Surrogate-model predictions

Formula & Space group & Case & Functional & Remark & Result \\
\hline
baddeleyite-type HfO2 & - & Al on Hf's site next to interstitial N & ML-predicted HSE06 & - & binding energy (attraction positive) for Al_Hf(-1) + N_i(+3) → Al_Hf–N_i(+2) 2.76 eV \\
3C-SiC & F-43m & P on C's site next to interstitial vanadium (V, which isn't a vacancy) & ML-estimated HSE06 & - & binding energy (positive if they attract) (between neutral defects) 0.29 eV \\
β-Ga2O3 & - & nitrogen atom at an interstitial site beside iron replacing a gallium atom & ML-predicted HSE06 & shallow levels aren't counted & energy of the -1/-2 transition above the valence band top 4.16 eV \\
α-Al2O3 & R-3c & La on Al's site next to W on Al's site & surrogate HSE06 & shallow levels aren't counted & +3/+2 level relative to the VBM 2.56 eV \\
m-ZrO2 & - & Si on O's site next to interstitial Li & surrogate HSE06 & - & binding energy when E_F lies at the host's own trapped hole's level -0.52 eV \\
diamond cubic Si & Fd-3m & interstitial Si directly beside an interstitial Mn atom & ML-estimated HSE06 & - & binding energy (positive if they attract) (Mn_i(+1) + Si_i(0) → Mn_i–Si_i(+1)) 2.3 eV \\